Pd8Ir2Bi [C2/m] was studied in ML-DFT-r2SCAN, where its width of hyperbolic range equals 0.000 eV. Y3CuSiSe7 [P63] was studied in ML-DFT-HSE06, where its density equals 5.40 g/cm³.